Machine-learning estimates, not calculations

At the ML-r2SCAN+rVV10 level, a film of cubic ZrN(100) on tetragonal CsN3(100) (remark: this method failed a lab check: work of separation) shows a work of separation (WoS) of 1.1 J m-2.